Estimates from a network trained on simulations for real and hypothetical materials.

compound	symmetry	case	method	anharmonic phonon linewidth as a percentage of phonon frequency (weighted by heat capacity)
Ca2AgCoO4	P4/mmm	at 300 K	ML-r²SCAN	3.3
CaHoO2Cl	P2_1/m	temperature: 300 K	ML-r²SCAN	2.4
LaCuMg2S4	Cmcm	temperature: 300 K	ML-r²SCAN	4.4
Th5Os2O12	C2	temperature: 300 K	ML-r²SCAN+U	1.7
Y4Mn2InCu4Te10	P1	temperature: 300 K	ML-r²SCAN+rVV10	4.1
LaScOTe2	Pca2_1	temperature: 300 K	ML-r²SCAN	2.1
MgAs2O5	P-1	at 300 K	ML-r²SCAN	1.8
BaLiCa6Te3N3	Pbcn	at 300 K	ML-r²SCAN+rVV10	2.4
K2Tl3Cu3S4	P1	temperature: 300 K	ML-r²SCAN	7.9
Tb2Hf2O5S2	I4/mmm	temperature: 300 K	ML-r²SCAN	1.9
CaAl2O4	Cmcm	temperature: 300 K	ML-r²SCAN	1.7
Ca12Ti13FeO36	Pca2_1	temperature: 300 K	ML-r²SCAN+U	3.3
MgGa2C2	P-3m1	temperature: 300 K	ML-r²SCAN	2.8
BaLa2MgAl2CdS9	I4/mcm	temperature: 300 K	ML-r²SCAN	3.5
BaSrGe	Pnma	at 300 K	ML-r²SCAN	2.6
NaTl3Np2Te6	C2/m	temperature: 300 K	ML-r²SCAN+rVV10	4.1
K6CdTe4	P6_3mc	temperature: 300 K	ML-r²SCAN	3.9
Al2Ta2O7	C2/c	at 300 K	ML-r²SCAN+U	1.7
CaTiAl14Ir4O32	P2_12_12_1	temperature: 300 K	ML-r²SCAN	1.4
YIrF6	R-3	at 300 K	ML-r²SCAN	4.4
CaAs2	P2_1/c	temperature: 300 K	ML-r²SCAN	2.2
NpTe3Se3Br3	Pc	at 300 K	ML-r²SCAN+rVV10	2.9
MgCdTe2	I-42d	temperature: 300 K	ML-r²SCAN+rVV10	1.4
Pr3Si2O7Br3	P2_1	temperature: 300 K	ML-r²SCAN	2.4